These calculated values have been blurred a little, so none is exact

Task: estimate the approximate r2SCAN result for interstitial Sb atoms, q = +1 in LaAlO3 (R-3c) (rhombohedral) (remark: r2SCAN's barrier changed by -0.58 eV from the smaller supercell to the larger, so it may not be converged in the cell's size; The lowest form's or the saddle's largest moves, in the smaller cell and then in HSE06, add up to over 0.8 Å, so HSE06's value is less sure).
Answer: hopping barrier for long-range diffusion (in all three dimensions) 1.34 eV

Task: estimate the approximate r2SCAN result for Sc migration by the vacancy mechanism in YOF (R-3m) (rhombohedral, on Y's site, paired with a vacancy of Y, charge -3).
Answer: migration barrier (within the (0 0 1) plane) 2.43 eV

Task: estimate the approximate r2SCAN result for Ti_Hf with a neighbouring V_Hf with charge -4 in monoclinic HfO2.
Answer: energy barrier for diffusion (excluding formation) (along [0 0 1]) 2.1 eV

Task: estimate the approximate r2SCAN result for Cr migration by the interstitial mechanism in SiC (P63mc) (4H, charge 0) (remark: At the highest saddle the closed shell isn't the lowest electronic state; If the spin changes on the way, to 2 unpaired electrons, the barrier in r2SCAN in the smaller cell could be as low as 3.01 eV; If the spin changes on the way, to 4 unpaired electrons, the barrier in r2SCAN could be as low as 2.60 eV; If the spin changes on the way, to 4 unpaired electrons, the barrier in HSE06 could be as low as 2.50 eV).
Answer: migration enthalpy (within the (0 0 1) plane) 2.62 eV